Surrogate-model predictions:

compound	space group	functional	Debye temperature (Θ<sub>D</sub>) [K]
ZnPtAuIn	F-43m	ML-DFT-r2SCAN	146